These calculated values have been blurred a little, so none is exact

Task: estimate the approximate r2SCAN meta-GGA result for Mn migration by the interstitial mechanism in SiC in F-43m (3C, charge +1) (remark: At the highest saddle the closed shell isn't the lowest electronic state; If the spin changes on the way, to 4 unpaired electrons, the barrier in r2SCAN could be as low as 2.45 eV; If the spin changes on the way, to 4 unpaired electrons, the barrier in HSE06 could be as low as 2.24 eV; If the spin changes on the way, to 2 unpaired electrons, the barrier in r2SCAN in the smaller cell could be as low as 3.25 eV).
Answer: three-dimensional migration energy 3.7 eV